Estimates, from a fitted model

Each compound, then its ML-estimated volume per atom [Å³]
Te1.71PdSe0.29 is 23
EuK2SnS4 is 28
CsNbPbF8 is 17.4
NdCd4P12 is 21
Hf3Ge4 is 18.0
Zn2TaO3 is 12.4
ReCN6Na3 is 14.3
Sr2B5BrO9 is 12.3